# Machine-learning estimates for real and hypothetical materials (not simulated directly)

At the ML-HSE06 + SOC level, an In<sub>0.4375</sub>Al<sub>0.375</sub>Ga<sub>0.1875</sub>As/Zn<sub>0.8125</sub>Cd<sub>0.1875</sub>Se<sub>0.875</sub>Te<sub>0.125</sub> heterostructure on a (001) Zn<sub>0.875</sub>Cd<sub>0.125</sub>Se substrate (remark: this method failed a lab check) shows a hole barrier from In<sub>0.4375</sub>Al<sub>0.375</sub>Ga<sub>0.1875</sub>As into Zn<sub>0.8125</sub>Cd<sub>0.1875</sub>Se<sub>0.875</sub>Te<sub>0.125</sub> of 0.54 eV.
At the ML-r2SCAN level, Eu2BrIF2 in P4mm (at 300 K) shows an isotopically pure lattice thermal conductivity of 1.90 W/mK.
According to ML-r²SCAN+rVV10, an Au(100) contact to 1L-PtS<sub>2</sub> has an unrelaxed work of separation W<sub>sep</sub> of 0.85 J/m2.
At the ML-r²SCAN with HSE06 band edges level, substitutional tellurium on the oxygen site in bismuth antimonate in P2<sub>1</sub>/m, monoclinic (in the growth that favours it most) (remark: further charges may be stable) shows a defect formation energy at mid-gap of 3.20 eV.
At the ML-r²SCAN+rVV10 level, Ti4Os3Be in P4/mmm shows a bulk elastic modulus of 228 GPa.
At the ML-HSE06 level, magnesium tantalate in Pbam, orthorhombic shows a predicted band gap of 4.64 eV.
According to an ML model of a dielectric-dependent hybrid + SOC, a PbHf<sub>0.75</sub>Ti<sub>0.25</sub>O<sub>3</sub>/SrSnO<sub>3</sub> heterostructure on a (001) PbZr<sub>0.5</sub>Sn<sub>0.5</sub>O<sub>3</sub> substrate (remark: this method failed a lab check) has an electron barrier from PbHf<sub>0.75</sub>Ti<sub>0.25</sub>O<sub>3</sub> into SrSnO<sub>3</sub> of -0.69 eV.
According to ML-r2SCAN, Na<sub>4</sub>SiTe<sub>4</sub> in P-43m, cubic has an electron band mass of 0.59 m0.
According to ML-HSE06 + SOC, a GaAs<sub>0.375</sub>Sb<sub>0.625</sub>/In<sub>0.875</sub>Ga<sub>0.125</sub>As<sub>0.25</sub>P<sub>0.75</sub> heterostructure on a (110) GaAs substrate (remark: this method failed a lab check) has a hole barrier from GaAs<sub>0.375</sub>Sb<sub>0.625</sub> into In<sub>0.875</sub>Ga<sub>0.125</sub>As<sub>0.25</sub>P<sub>0.75</sub> of 0.88 eV.
At the ML-r²SCAN with HSE06 band edges level, Sc3In on GaP(001) (remark: this method failed a lab check) shows a Schottky barrier to the conduction band of 0.84 eV.
At the ML-r²SCAN with HSE06 band edges level, TaPd2 on AlGaN2(0001) (remark: this method failed a lab check) shows a Schottky barrier to the conduction band of 1.40 eV.
According to ML-r²SCAN+U, Bi<sub>2</sub>CdMnO<sub>6</sub> in R3, rhombohedral (at 300 K) has an isotopically pure lattice thermal conductivity of 2.28 W/mK.
At the ML-PBEsol level, TiVAl6 in P4/mmm shows a shear modulus of 101 GPa.
At the ML-r²SCAN+rVV10 level, a Nb<sub>2</sub>CS<sub>2</sub> contact to 1L-MoSSe (S side down) shows an unrelaxed work of separation W<sub>sep</sub> of 0.35 J/m2.
At the ML-r2SCAN level, a dilute Te impurity in A15 tungsten shows a solution energy E<sub>sol</sub> (elemental solute reference) of 3.04 eV.
According to ML-r²SCAN+rVV10 with HSE06 band edges, I4<sub>1</sub>/amd Mg<sub>2</sub>NF(001) contacted by R-3m PdCoO<sub>2</sub>(01-15) (remark: this method failed a lab check) has a Schottky barrier to the conduction band of 2.12 eV.
According to ML-r²SCAN+rVV10, bilayer ScAsSe4 (remark: this method failed a lab check) has a separation work of 0.272 J/m2.
At the ML-r²SCAN+rVV10 level, a F-43m SiC(110)/I4/mcm Ba<sub>3</sub>SiO<sub>5</sub>(112) junction (remark: this method failed a lab check) shows an interface separation energy of 0.95 J/m2.
At the ML-r²SCAN+rVV10 with HSE06 band edges level, Fm-3m RbF(100) on P-4m2 InGaAs<sub>2</sub>(001) [zincblende (100)] shows a hole barrier from RbF into InGaAs<sub>2</sub> of -5.08 eV.
According to ML-r²SCAN+rVV10, glassy Mo-N (29 at.% N, balance Mo, mass density 2.156 g cm⁻³) (remark: a learned potential made the glass) has a Young modulus of 217 GPa.
At the ML-r²SCAN+rVV10 level, amorphous Si56Nb31Hf13 oxide (remark: a learned potential made the glass) shows a formation energy per atom (E<sub>form</sub>) of -3.01 eV per atom.
According to ML-r²SCAN+U, Zn(ClO<sub>4</sub>)<sub>2</sub> in Pa-3, cubic has a predicted band gap of 5.30 eV.
At the ML-r2SCAN level, the (130) facet of Y<sub>3</sub>SiC in Cmcm, orthorhombic shows a r²SCAN adsorption energy of OH of -2.82 eV.
According to ML-r²SCAN+rVV10, monolayer PtTe2 on AuAl2(111) has an unrelaxed work of separation W<sub>sep</sub> of 0.92 J/m2.
At the ML-r2SCAN level, the (010) facet of ScMoO<sub>2</sub> in P2/c, monoclinic shows a work function of 2.83 eV.
According to ML-r²SCAN+rVV10, KVH2Cl8 in P-1 has an E<sub>form</sub> of -1.23 eV per atom.
According to ML-r2SCAN, Lu<sub>4</sub>SiSn<sub>2</sub>S<sub>12</sub> in P3m1, trigonal (at 300 K) has an isotopically pure lattice thermal conductivity of 4.2 W/mK.
At the ML-r2SCAN level, TaGe2 on SiGe(001) shows an interface energy per unit area of 1.25 J/m2.
At the ML-HSE06 level, a native oxygen interstitial in CrON in C2/m, monoclinic (remark: further charges may be stable) shows a (0/+) defect level above the top of the valence band of 0.44 eV.
At the ML-r2SCAN level, V<sub>3</sub>Sn/AlSb(001) shows an interface energy per unit area of 0.99 J/m2.
At the ML-r2SCAN level, MnPd<sub>4</sub>Pt<sub>5</sub> in P4/mmm, tetragonal shows an unscreened plasma frequency of 5.63 eV.
At the ML model of a learned potential level, glassy Te-Se-Si (31 at.% Se and 15 at.% Si, balance Te) shows a density ρ of 4.62 g/cc.